# Learned estimates of DFT results (not first-principles results)

At the ML-r2SCAN level, tetragonal SnAlAg6 [P4/mmm] shows an interband ε2 at 0.75 eV of 40.6. According to ML-r2SCAN, monoclinic Ru5Ir4Mg2Sr2 [C2/c] has an interband ε2 at 0.75 eV of 50.1. According to ML-r2SCAN, orthorhombic Al3Ti5 [Fmmm] has an interband ε2 at 0.75 eV of 44.9. According to ML-r2SCAN, Al2V2SbP [Pnma] has an interband ε2 at 0.75 eV of 27.9.